{"formula": "strontium orthotitanate", "sg": "#139", "xc": "ML-GW (G₀W₀@r2SCAN)", "predicted least direct gap with spin-orbit coupling [eV]": 4.3}
{"formula": "terbium arsenate", "sg": "#141", "xc": "ML-DFT (r2SCAN)", "density [g/cm³]": 6.3}
{"formula": "CaRu2Al2N", "sg": "#123", "xc": "ML-DFT (r2SCAN)", "remark": "probably metallic, and in good metals electrons carry most of the heat", "minimum lattice thermal conductivity [W/(m K)]": 1.3}
{"formula": "V-phase Ti4Ni4Si7", "xc": "ML-DFT (r2SCAN)", "remark": "probably metallic, and in good metals electrons carry most of the heat", "minimum lattice thermal conductivity [W/(m K)]": 1.7}